# Estimates from a network trained on simulations for real and hypothetical materials

SiGe (6.25% Ge)/Al₀.₂₅Ga₀.₇₅As₀.₈₁₂₅Sb₀.₁₈₇₅ heterostructure, strained to GaSb (001)
functional: ML-HSE06+SOC
remark: this method failed a lab check
valence band lineup (Si₀.₉₃₇₅Ge₀.₀₆₂₅ measured from Al₀.₂₅Ga₀.₇₅As₀.₈₁₂₅Sb₀.₁₈₇₅): 0.0 eV

CrCo₈S₈ in Fm3̄m
functional: ML-r2SCAN
remark: without LO-TO splitting
highest optical phonon frequency at Γ: 442 cm⁻¹

ordered Zn₀.₇₅Mg₀.₂₅NiV₄O₁₂ in C2
functional: ML-HSE06
estimated bandgap energy: 3.7 eV

Al₂Ca₃As₄ (100) in C2/c
functional: ML-r2SCAN
ionization potential (IP): 3.6 eV

Ga₄Nb₆Ti₁₂C₅ in P3̄m1
functional: ML-r2SCAN
bulk modulus K: 163 GPa

barium monogermanide/AlGaN₂(0001) contact
functional: ML-r2SCAN with HSE06 band edges
remark: this method failed a lab check
Ec − EF at the interface: 0.7 eV

barium aluminate (0001) [P6₃22]/YAG(110) [Ia3̄d] heterointerface
functional: ML-r2SCAN+rVV10 with HSE06 band edges
valence band lineup (BaAl₂O₄ measured from Y₃Al₅O₁₂): 0.0 eV

TbRbSe₂ (101̄4) in R3̄m
functional: ML-r2SCAN+rVV10
remark: 4f levels left out
ionization potential (IP): 4.7 eV

molybdenum disilicide/InGaP₂(001) contact
functional: ML-r2SCAN
specific interface energy γi: 1.7 J/m²

YKO₂ in P2₁/c
functional: ML-r2SCAN
modulus of elasticity in shear: 32 GPa

nickel subsulfide (213̄1) [R32] on an erbium(101̄0) [P6₃/mmc] substrate, lattice match 3
functional: ML-r2SCAN+rVV10
remark: this method failed a lab check
interface separation energy: 3.6 J/m²

ZnPt₃Mg₄ in I4/mmm
functional: ML-r2SCAN, quasi-harmonic to first order
average linear CTE at room temperature (r2SCAN): 15 ppm/K

NaRb₂SbTe₄ in I4̄2m
functional: ML-r2SCAN
r2SCAN-calculated ε_inf: 5.9

ZrSc₂O₅ in C2/c
functional: ML-r2SCAN
r2SCAN-calculated ε_inf: 4.4

MoO₂ in P4₂/mnm, O and Mo on each other's sites, charge: 0
functional: ML-r2SCAN+U
ΔE for site exchange of a nearby atom pair: 11.1 eV

GaGeSiTe glass (atomic ratio Ga:Ge:Si:Te = 53:6:29:12)
functional: ML-r2SCAN+D3
remark: a learned potential made the glass
estimated electronic band gap ignoring tail states: 1.5 eV

Te₂₀.₇Ti₁₂.₇O₆₆.₇ glass
functional: ML-r2SCAN+rVV10
remark: a learned potential made the glass
material density: 5.0 g cm⁻³

film of AgMg(110) on scheelite-type strontium molybdate (001)
functional: ML-r2SCAN+rVV10
remark: this method failed a lab check
work of interfacial separation per unit area: 0.7 J/m²

MgNi3Mn2O8 in Imm2
functional: ML-r2SCAN+U
bulk modulus K: 172 GPa

ThCeRb₄Se₆ in P1̄
functional: ML-r2SCAN+rVV10
mh*: 4 mₑ

VCoSi/zinc selenide (110) contact
functional: ML-r2SCAN
specific interface energy γi: 1.9 J/m²

ZnVY₈N₃ in Fmm2
functional: ML-r2SCAN
room-temperature resistivity: 146 μΩ cm

film of tantalum(110) on gallium oxide (010) (β-gallia type)
functional: ML-r2SCAN+rVV10 with HSE06 band edges
Ec − EF at the interface: 0.5 eV

ZnBa₂TeS₂ in P6₃mc, vacant Zn site
functional: ML-HSE06
remark: further charges may be stable
(0/−1) defect level above the top of the valence band: 0.6 eV